Machine-learning estimates (not simulated directly).

Formula; Space group; Theory; Estimated energy difference ΔE (absorption onset minus band gap) [eV]
C17H16S; R3c, no. 161; ML-r2SCAN+rVV10 shifted to the HSE06 gap; 0.038
CoScTeO6; Cm; ML-r2SCAN+U shifted to the HSE06 gap; 0.177
KCd(OCN)3; Pnma; ML-r2SCAN shifted to the HSE06 gap; 0.264
Tl2SiTeO6; R3, no. 146; ML-r2SCAN+rVV10 shifted to the HSE06 gap; 0.414